1. Cr2ZrSi [R-3m]: ML-r²SCAN high-frequency edge of the phonon DOS 373 1/cm
2. Ga2YP3O12 [P63/m]: ML-r²SCAN high-frequency edge of the phonon DOS 1244 1/cm
3. ZnScInO4 [Imma]: ML-r²SCAN high-frequency edge of the phonon DOS 653 1/cm
4. CsPt(TeO4)2 [P-1]: ML-r²SCAN high-frequency edge of the phonon DOS 818 1/cm
5. K2TlInP2Br2 [C2/c]: ML-r2SCAN+rVV10 high-frequency edge of the phonon DOS 350 1/cm
6. BaNiGe [C2/c]: ML-r²SCAN high-frequency edge of the phonon DOS 266 1/cm
7. Sm2CrO6 [C2/c]: ML-r²SCAN high-frequency edge of the phonon DOS 996 1/cm
8. PrNdF6 [Pmc21]: ML-r²SCAN high-frequency edge of the phonon DOS 481 1/cm
9. MgHfAs2 [Pnma]: ML-r²SCAN high-frequency edge of the phonon DOS 315 1/cm
10. BaLaGa3O7 [Cmm2]: ML-r²SCAN high-frequency edge of the phonon DOS 818 1/cm
11. Ca2W3O8 [P-1]: ML-r2SCAN+U high-frequency edge of the phonon DOS 754 1/cm
12. AlGaCuPt2 [P4/mmm]: ML-r²SCAN high-frequency edge of the phonon DOS 345 1/cm